Estimates, from a fitted model

Columns: ML-estimated dielectric constant; ML-estimated fusion temperature [K]; ML-estimated volume per atom [Å³]; ML-estimated incompressibility [GPa]; ML-estimated fundamental band gap [electron volts]
Ba2Al3In4Cl3O11: 11, 1778, 16.21, 75, 3.85
Hf₀.₂₁₂₅Ti₀.₂₅Sn₀.₀₃₇₅Pt₀.₂₅Pb₀.₂₅O₂: 25, 1540, 11.73, 186, 2.10
yttrium bismuth oxide (YBi₂₅O₃₉): 43, 1183, 16.42, 62, 3.04
zirconium manganese sulfide (Zr₀.₈Mn₀.₂S₂): 18, 1581, 21.8, 49.5, 1.59
BiTeClO3: 26, 953, 17.82, 42.4, 3.06
BeGaHO₅Te: 9, 1089, 11.33, 59, 4.45
AgNa₉Rb₃SbTe₈: 10, 933, 33.6, 17.9, 1.60
I₂O₇: 7.6, 465, 14.39, 28.2, 3.11
cadmium copper oxide (Cd₀.₈₉Cu₀.₁₁O): 17, 1415, 13.24, 137, 2.21
antimony pentabromide: 6.0, 317, 36.6, 7.8, 2.19
CaGeO₅Si: 13, 1646, 10.94, 143, 5.98
K₄V₁.₄As₀.₆O₇: 7.6, 1105, 17.24, 34.2, 3.49
BaN₆O₁₈Ti: 7.1, 571, 13.27, 21.7, 3.63
ytterbium zirconium tantalum oxide (YbZrTaO₆): 23, 2396, 12.18, 162, 4.09
bismuth yttrium vanadium oxide (Bi₀.₇₆Y₀.₂₄VO₄): 32, 1301, 13.68, 85, 2.64
barium strontium titanium oxide (Ba₀.₁₈Sr₀.₈₂TiO₃): 500, 2078, 12.09, 158, 3.32
phosphorus pentachloride: 4.3, 252, 28.0, 7.5, 3.66
Rb0.8Cs0.2TbZnTe3: 12, 1366, 34.6, 21.5, 1.72
rubidium silver indium sulfide (Rb₃Ag₂In₅S₁₀): 10, 1093, 27.1, 31.0, 2.22
calcium gallium antimonide (Ca₃GaSb₃) (Pnma): 18, 1352, 29.4, 41.6, 0.70
CsLuO₈S₂: 7.0, 1184, 15.70, 32.6, 7.68
gadolinium vanadium bismuth oxide (Gd₀.₃₆VBi₀.₆₄O₄) (I4₁/amd): 24, 1495, 14.20, 105, 2.66
erbium titanium vanadium oxide (ErTiVO₆): 18, 1734, 12.16, 137, 2.85
samarium zirconium tantalum oxide (SmZrTaO₆): 30, 2365, 12.93, 158, 4.32